NbTeI3 [P2/c], interstitial H; an ML model of the study of a defect (r2SCAN+rVV10, against HSE06's band edges) (remark: further charges may be stable); defect formation energy at mid-gap under the most favorable growth conditions: 1.6 eV
orthorhombic S3Y2 [Fddd, No. 70], fluorine at the sulfur position, optimal growth conditions for forming the defect; ML-r2SCAN with HSE06 band edges (remark: further charges may be stable); ΔHf (EF = E_VBM + Eg/2): 0.0 eV
rhombohedral CdIn4P4Se [R3m, No. 160], selenium-site vacancy, optimal growth conditions for forming the defect; ML-r2SCAN+rVV10 with HSE06 band edges (remark: further charges may be stable); ΔHf (EF = E_VBM + Eg/2): 1.1 eV
tetragonal PtS [P42/m, No. 84], interstitial phosphorus; an ML model of the study of a defect (r2SCAN, against HSE06's band edges) (remark: further charges may be stable); defect formation energy at mid-gap under the most favorable growth conditions: 3.0 eV
half-Heusler RuSbTa, nitrogen at the antimony position, optimal growth conditions for forming the defect; ML-r2SCAN with HSE06 band edges (remark: further charges may be stable); ΔHf (EF = E_VBM + Eg/2): 6.7 eV
hexagonal Mg3N3Sc [P63/mmc, No. 194], magnesium self-interstitial, optimal growth conditions for forming the defect; ML-r2SCAN with HSE06 band edges (remark: further charges may be stable); ΔHf (EF = E_VBM + Eg/2): 1.3 eV
tetragonal Ba2O4Zr [I4/mmm, No. 139], interstitial fluorine; an ML model of the study of a defect (r2SCAN, against HSE06's band edges) (remark: further charges may be stable); defect formation energy at mid-gap under the most favorable growth conditions: 0.7 eV
monoclinic Ag2MgSSe3Si [Cm, No. 8], promethium at the silver position, optimal growth conditions for forming the defect; ML-r2SCAN with HSE06 band edges (remark: further charges may be stable); ΔHf (EF = E_VBM + Eg/2): 2.7 eV
tetragonal AlInP2 [P-4m2, No. 115], interstitial hydrogen; an ML model of the study of a defect (r2SCAN, against HSE06's band edges) (remark: further charges may be stable); defect formation energy at mid-gap under the most favorable growth conditions: 2.0 eV
monoclinic CsSi [C2/c, No. 15], osmium at the silicon position, optimal growth conditions for forming the defect; ML-r2SCAN with HSE06 band edges (remark: further charges may be stable); ΔHf (EF = E_VBM + Eg/2): 2.8 eV
tetragonal GaInSe2 [I-42d, No. 122], gallium self-interstitial, optimal growth conditions for forming the defect; ML-r2SCAN with HSE06 band edges (remark: further charges may be stable); ΔHf (EF = E_VBM + Eg/2): 1.7 eV
monoclinic Al4C2SSe [P21, No. 4], selenium-site vacancy, optimal growth conditions for forming the defect; ML-r2SCAN+rVV10 with HSE06 band edges (remark: further charges may be stable); ΔHf (EF = E_VBM + Eg/2): 2.2 eV
monoclinic As3KO5 [C2/m, No. 12], arsenic self-interstitial, optimal growth conditions for forming the defect; ML-r2SCAN+rVV10 with HSE06 band edges (remark: further charges may be stable); ΔHf (EF = E_VBM + Eg/2): 3.0 eV
cubic BeMg3Te4 [P-43m, No. 215], holmium at the beryllium position, optimal growth conditions for forming the defect; ML-r2SCAN+rVV10 with HSE06 band edges (remark: further charges may be stable); ΔHf (EF = E_VBM + Eg/2): 1.2 eV
Ba2InVS6 [P21/c], Ba vacancy, in the growth that favours it most; ML-r2SCAN with HSE06 band edges (remark: further charges may be stable); ΔHf (EF = E_VBM + Eg/2): 1.6 eV
orthorhombic B5O12Tm3 [Pmna, No. 53], beryllium at the boron position, optimal growth conditions for forming the defect; ML-r2SCAN with HSE06 band edges (remark: further charges may be stable); ΔHf (EF = E_VBM + Eg/2): -0.8 eV
orthorhombic C2F4S2 [Pbca, No. 61], arsenic at the sulfur position; an ML model of the study of a defect (r2SCAN+rVV10, against HSE06's band edges) (remark: further charges may be stable); defect formation energy at mid-gap under the most favorable growth conditions: 2.9 eV
monoclinic AtCl5K6 [C2/m, No. 12], interstitial hydrogen; an ML model of the study of a defect (r2SCAN+rVV10, against HSE06's band edges, with one trapped carrier's self-interaction removed) (remark: further charges may be stable); defect formation energy at mid-gap under the most favorable growth conditions: 2.2 eV
triclinic O12S3Sn2 [P-1, No. 2], fluorine at the oxygen position, optimal growth conditions for forming the defect; ML-r2SCAN+rVV10 with HSE06 band edges (remark: further charges may be stable); ΔHf (EF = E_VBM + Eg/2): 0.9 eV
orthorhombic O2Zr [Pbca, No. 61], zirconium self-interstitial, optimal growth conditions for forming the defect; ML-r2SCAN with HSE06 band edges (remark: further charges may be stable); ΔHf (EF = E_VBM + Eg/2): 1.4 eV
chalcopyrite GeMgP2, silicon at the phosphorus position, optimal growth conditions for forming the defect; ML-r2SCAN with HSE06 band edges (remark: further charges may be stable); ΔHf (EF = E_VBM + Eg/2): 2.1 eV
tetragonal AlO4Ru [I41md, No. 109], ruthenium self-interstitial, optimal growth conditions for forming the defect; ML-r2SCAN with HSE06 band edges (remark: further charges may be stable); ΔHf (EF = E_VBM + Eg/2): 2.6 eV
cubic Ca2Ge [Fm-3m, No. 225], calcium self-interstitial, optimal growth conditions for forming the defect; ML-r2SCAN with HSE06 band edges (remark: further charges may be stable); ΔHf (EF = E_VBM + Eg/2): 0.8 eV
monoclinic Bi6HfO16P2 [C2, No. 5], europium at the hafnium position, optimal growth conditions for forming the defect; ML-r2SCAN with HSE06 band edges (remark: further charges may be stable); ΔHf (EF = E_VBM + Eg/2): 0.4 eV